Estimates from a network trained on simulations for possibly hypothetical materials (not first-principles results):

Within ML-r2SCAN+rVV10, I41/amd Sn(100) on Fm-3m NaCl(100), fit 2 (remark: this method failed a lab check) is found to have a separation work of 0.26 J/m2.
Within ML-r2SCAN, HoSc2Zn2InSn2 (space group P3m1) is found to have an enthalpy of formation of -0.58 eV per atom.
Within ML-r2SCAN+rVV10 with HSE06 band edges, the interface between Al(111) and pseudobrookite-type Ta3N5(011) is found to have a Schottky barrier Φn of 0.08 eV.
WS2 monolayer in contact with Sb(01-12) was studied in ML-r2SCAN+rVV10, where its Wad (unrelaxed) equals 0.35 J/m2.
Within ML-r2SCAN+rVV10 with HSE06 band edges, a film of antifluorite Na2O(110) on hexagonal MoTe2(0001) is found to have a barrier height for holes going from Na2O to MoTe2 of -0.33 eV.
Y4ZrGa (space group P4/mmm) was studied in ML-r2SCAN, where its Drude plasma energy ħΩ_p equals 2.48 eV.
BaRh2Ga3 (space group C2/c) was studied in ML-r2SCAN, where its estimated E_gap equals 0.00 eV.
Within ML-r2SCAN+rVV10, Mg and Ge on each other's sites in MgAlGaGeP4 (space group Pmn21) (charge: 0) is found to have a formation energy of a pair of neighbouring anti-site defects of 1.37 eV.